formula & symmetry & system & functional & valence band maximum below the vacuum level [eV] \\
\hline
ThSb4O12(1 0 1) surface & Pbcn, #60 & - & ML-r²SCAN & 6.98 \\
P2Te2O(0001) surface & R-3m, #166 & - & ML-r2SCAN+rVV10 & 4.83 \\
CdInPTe(11-20) surface & R3m, #160 & - & ML-r2SCAN+rVV10 & 5.40 \\
AcGeMo2PbO10(0 0 1) surface & P-1, #2 & - & ML-r²SCAN & 4.27 \\
Na3LiHf2Se6(1 3 1) surface & C2/m, #12 & - & ML-r²SCAN & 5.45 \\
PdZrO4(0 1 0) surface & Cmmm, #65 & - & ML-r²SCAN & 6.93 \\
K4SiO4 (potassium orthosilicate) & P-1, #2 & (1 0 1) surface plane & ML-r²SCAN & 2.98 \\
BaSi2O2N2(0 1 0) surface & P21/c, #14 & - & ML-r²SCAN & 4.06 \\
Sn2SiSe4(0 0 1) surface & Pnma, #62 & - & ML-r2SCAN+rVV10 & 5.21 \\
MgNi2Cl6(10-11) surface & P-31m, #162 & - & ML-r2SCAN+U & 7.54 \\
LiNbIrCl6F4(0 1 1) surface & P-1, #2 & - & ML-r²SCAN & 7.63 \\
MgSO3 (magnesium sulfite) & R-3, #148 & (01-12) surface plane & ML-r²SCAN & 6.43 \\
CuSi2O5(0 1 -1) surface & P-1, #2 & - & ML-r²SCAN & 7.01 \\
PoTe3O12(01-18) surface & R-3m, #166 & - & ML-r2SCAN+rVV10 & 7.43 \\
Ca5ZnO6(1 3 1) surface & C2/m, #12 & - & ML-r²SCAN & 4.33 \\
In2Hf3O9 & P42nm & (110) surface & ML-r²SCAN & 7.21 \\
YGaAs2(1 1 0) surface & Pmc21, #26 & - & ML-r2SCAN+rVV10 & 4.56 \\
InTeI(0 1 0) surface & Pnnm, #58 & - & ML-r2SCAN+rVV10 & 6.32 \\
NiAlBiO4 & Pnma & (011) surface & ML-r2SCAN+U & 5.31 \\
NaPtRhO4 & Pmmn & (231) surface & ML-r²SCAN & 4.44 \\
MgGeO3 & R-3 & (11-20) surface & ML-r²SCAN & 7.31 \\
Sr4Zr3TiO12(1 0 0) surface & I4mm, #107 & - & ML-r2SCAN+rVV10 & 4.99 \\
TlAg3Te4I12 & Pna21 & (001) surface & ML-r2SCAN+rVV10 & 5.93 \\
Ca2SnSe4(1 2 1) surface & Pnma, #62 & - & ML-r²SCAN & 5.54 \\